At the ML-r2SCAN+rVV10 level, the TaNi3(010)/LiZn(100) interface shows a work function difference (TaNi3 minus LiZn) of 1.41 eV.